W₂NiTi₂Hf in Amm2 by ML-r2SCAN => bulk modulus 184 GPa
ZnRa₂Sb₂ in Ibam by ML-r²SCAN+rVV10 => bulk modulus 33 GPa
Ru7PbSe2S14 in P-1 by ML-r2SCAN => bulk modulus 116 GPa
Sc₅SiTe₅ in P31m by ML-r2SCAN => bulk modulus 55 GPa